Surrogate-model predictions for known or invented materials (not simulated directly)

Pt2ZnCuO6 in C2/c was studied in ML-r²SCAN+U, where its hole eff. mass equals 4.3 m₀.

Within ML-r²SCAN, AgCaSb in F-43m is found to have an optical dielectric constant of 14.1.

Within ML-r²SCAN, an isolated Si impurity in Nb in Im-3m is found to have a heat of solution ΔH_sol from the pure element of -1.10 eV.

Within ML-r²SCAN, crystalline Mo3ScN4 on a-ZrO2, interfacial oxygen 2 nm⁻² (remark: a learned potential made the glass; this method failed a lab check) is found to have an effective gate work function φm,eff of 4.25 eV.